interface between largely disordered AlPd and alumina by ML-r²SCAN (remark: a learned potential made the glass) → unrelaxed work of adhesion 1.80 J/m²
interface between crystalline Nb₃YN₄ and hafnium oxide, with 4.5 O/nm² at the interface by ML-r²SCAN (remark: a learned potential made the glass) → unrelaxed work of adhesion 4.55 J/m²
interface between As₃Pd and silica by ML-r²SCAN (remark: a learned potential made the glass) → unrelaxed work of adhesion 0.15 J/m²
interface between Cr₃Ti and hafnium oxide by ML-r²SCAN (remark: a learned potential made the glass) → unrelaxed work of adhesion 3.42 J/m²
interface between Nb₃Ni and alumina by ML-r²SCAN (remark: a learned potential made the glass) → unrelaxed work of adhesion 2.57 J/m²
interface between largely disordered AuTi and zirconia by ML-r²SCAN (remark: a learned potential made the glass) → unrelaxed work of adhesion 3.50 J/m²
interface between Os₃Hf and zirconia, with 2 O/nm² at the interface by ML-r²SCAN (remark: a learned potential made the glass) → unrelaxed work of adhesion 3.77 J/m²
V3Ga on amorphous SiO2 by ML-r²SCAN (remark: a learned potential made the glass) → unrelaxed work of adhesion 0.90 J/m²
IrMo on amorphous Al2O3 by ML-r²SCAN (remark: a learned potential made the glass) → unrelaxed work of adhesion 2.27 J/m²
interface between crystalline AuRu and alumina, with 4.5 O/nm² at the interface by ML-r²SCAN (remark: a learned potential made the glass) → unrelaxed work of adhesion 1.64 J/m²
interface between crystalline TaZrN₂ and silica by ML-r²SCAN (remark: a learned potential made the glass) → unrelaxed work of adhesion 0.64 J/m²
interface between W₃Mg and zirconia by ML-r²SCAN (remark: a learned potential made the glass) → unrelaxed work of adhesion 2.52 J/m²
interface between crystalline W₃Au and zirconia, with 4.5 O/nm² at the interface by ML-r²SCAN (remark: a learned potential made the glass) → unrelaxed work of adhesion 3.14 J/m²
interface between HfMg and hafnium oxide by ML-r²SCAN (remark: a learned potential made the glass) → unrelaxed work of adhesion 2.37 J/m²
interface between crystalline Zr₃MoCu₄ and hafnium silicate by ML-r²SCAN (remark: a learned potential made the glass) → unrelaxed work of adhesion 2.37 J/m²
interface between CdTi and hafnium oxide by ML-r²SCAN (remark: a learned potential made the glass) → unrelaxed work of adhesion 2.07 J/m²